None of the values below was calculated or measured; each is a machine-learned estimate of what the named method would yield. Some random noise has been added.

We report the ML-predicted DFT-HSE06 binding energy (energy released when two neutral defects form a neutral pair) for a pair of adjacent defects in 1L-WS2 comprising Ta occupying one W site and a single S vacancy as 0.8 eV.
For a system consisting of a defect pair of vanadium replacing Ge and interstitial Ta in zinc-blende Si₀.₅Ge₀.₅ (an ordered alloy), the ML-predicted DFT-HSE06 binding energy (isolated defects minus complex) for neutral defects is 1.9 eV.
ML-predicted DFT-HSE06 predicts the association energy (neutral defects, energy cost of separating the pair) for interstitial B next to interstitial vanadium in diamond cubic Si (Fd-3m) to be 2.0 eV.
System: vanadium at an interstitial site sitting between the Sr5Ge3 film and the Si(110) surface (remark: an idealized interface); functional: ML-predicted DFT-r2SCAN; energy of segregation (dopant at the optimal interface site minus dopant in the semiconductor): -2.14 eV.
The binding energy of the complex (> 0 is attractive) for neutral defects for Te on O's site next to interstitial F in hexagonal La2O3 (P-3m1), according to ML-predicted DFT-HSE06, is 0.08 eV.
The ML-predicted DFT-HSE06 result for the association energy for neutral defects (positive = bound) of Ta on Ge's site next to Zn on Ge's site in zinc-blende SiGe (F-43m, an ordered alloy) is 0.9 eV.
Question: For a substitutional Zn impurity neighboring a Mn interstitial defect in diamond-cubic germanium, what is the association energy (positive = bound) for neutral pair from neutral constituents in ML-predicted DFT-HSE06? Answer: 1.4 eV.
